Machine-learning estimates for materials that may not exist

Formula, Space group, Functional, Electron effective mass [m₀]
Lu2Zn2O5, Pc, ML-DFT-r2SCAN, 0.39
LiCa10Al3P10, P-1, ML-r2SCAN+rVV10, 0.77